# Output of a DFT surrogate for real and hypothetical materials (not simulated directly)

Calculations on Ba$_2$Ti$_3$O$_8$ [C2/m, No. 12] with ML-r2SCAN yield a high-frequency dielectric constant ε$_∞$ (r2SCAN) of 4.5.